ML-r2SCANh gives K2Ir2Te3 in R32 a density of 6.72 g/cm³. ML-r2SCAN meta-GGA predicts that AlTcO2 in P-1 has a density of 6.12 g/cm³. ML-r2SCAN meta-GGA predicts that MnVRuRh in P3m1 has a density of 9.4 g/cm³. ML-r2SCAN meta-GGA predicts that K2CdH4 in Pnma has a density of 2.49 g/cm³. ML-r2SCAN meta-GGA predicts that Ba24VTi7O48 in P1 has a density of 5.50 g/cm³. ML-r2SCAN meta-GGA predicts that Cr6Pd9O20 in Ibam has a density of 6.76 g/cm³. ML-r2SCAN+rVV10 predicts that K2LaPaSe4 in P2/m has a density of 5.29 g/cm³. ML-r2SCAN+U gives zinc indate in Imma a density of 6.74 g/cm³. ML-r2SCAN meta-GGA predicts that Na4Zn2Al20O33F2 in R-3m has a density of 3.63 g/cm³. ML-vdW-DF3-opt2 gives iron indium selenide in I-42m a density of 5.29 g/cm³. ML-r2SCAN meta-GGA predicts that LaRuIn in C2/m has a density of 8.17 g/cm³. ML-r2SCAN meta-GGA predicts that BeGa2SiO6 in I41/amd has a density of 4.92 g/cm³. ML-r2SCAN+rVV10 predicts that Na2ZrAs2S6 in P-3 has a density of 3.18 g/cm³. ML-r2SCAN+rVV10 gives Sc2GeTe in R-3m a density of 5.19 g/cm³. ML-r2SCAN+rVV10 gives C17H15BrCl2O2 in P-1 a density of 1.67 g/cm³. ML-r2SCAN meta-GGA gives Ca12Sn2B in Cmmm a density of 2.29 g/cm³. ML-r2SCAN+rVV10 predicts that Rb2NaTb2TlCl10 in C2/c has a density of 3.61 g/cm³. ML-r2SCAN meta-GGA predicts that Sr2RhPd in Amm2 has a density of 5.83 g/cm³. ML-r2SCAN meta-GGA predicts that Sn4ReO3 in I4/mcm has a density of 8.29 g/cm³. ML-r2SCAN meta-GGA predicts that Ag13Al3 in Amm2 has a density of 9.2 g/cm³. ML-r2SCAN meta-GGA gives samarium selenite in P-1 a density of 5.23 g/cm³. ML-r2SCAN meta-GGA gives barium orthogermanate in P-1 a density of 5.48 g/cm³. ML-DFT (PBEsol) gives HfTa2Nb5 in I4/mmm a density of 11.6 g/cm³. ML-r2SCAN+rVV10 predicts that WSb2Se4 in C2/m has a density of 6.78 g/cm³. ML-r2SCAN meta-GGA predicts that BaCeSc2O6 in I4/mmm has a density of 5.58 g/cm³. ML-r2SCAN+rVV10 gives Bi2Se2S in R-3m a density of 7.19 g/cm³. ML-r2SCAN meta-GGA gives MnPd in Fm-3m a density of 9.03 g/cm³. ML-r2SCAN meta-GGA gives Ti6ZnAl in P4/mmm a density of 4.79 g/cm³. ML-r2SCAN meta-GGA predicts that Mn9Fe2P12Ru in Pm has a density of 5.84 g/cm³. ML-HSE06 hybrid DFT predicts that Ag3PTe2S2 in Pmn21 has a density of 5.42 g/cm³. ML-HSE06+D3 predicts that Ba2SeI2 in P21/c has a density of 5.03 g/cm³. ML-r2SCAN meta-GGA predicts that Sr4CaZr5O15 in P4/mmm has a density of 5.13 g/cm³.